A fitted model's guesses for possibly hypothetical materials.

Calculations on Sn2GeO6 (space group Pnma) with ML-r2SCAN+rVV10 yield a mh of 3.5 m0.

Calculations on C4H10Cl2N6O4Ba (space group P2_12_12_1) with ML-r2SCAN+rVV10 yield a mh of 11.6 m0.

Calculations on KTmAs2Se7 (space group C2/c) with ML-r²SCAN yield a mh of 1.48 m0.

Calculations on K2Ge(IO3)6 (space group R-3) with ML-r²SCAN yield a mh of 7.0 m0.

With ML-r2SCAN+U, we obtain for BaSrNiF6 (space group P-31c) a mh of 32.0 m0.

With an ML model of a calculation of effective masses (r2SCAN on HSE06's structure, without spin-orbit coupling), we obtain for Rb2Zn4Ge5O15 (space group C2) a mean hole effective mass mh* of 7.8 m0.

With ML-r²SCAN, we obtain for Zn2Ti3O8 (space group Pc) a mh of 3.8 m0.

With ML-r2SCAN+U, we obtain for InZrF6 (space group P-1) a mh of 5.6 m0.

With ML-r2SCAN+U, we obtain for GaIO2 (space group F222) a mh of 1.21 m0.

Calculations on TiSn10Te3O28 (space group Ia-3) with ML-r²SCAN yield a mh of 4.9 m0.

With ML-r2SCAN+rVV10, we obtain for Ba16Hf8S35 (space group C2) a mh of 3.3 m0.

Calculations on C11H8Cl2N2OZn (space group C2/c) with ML-r2SCAN+rVV10 yield a mh of 6.0 m0.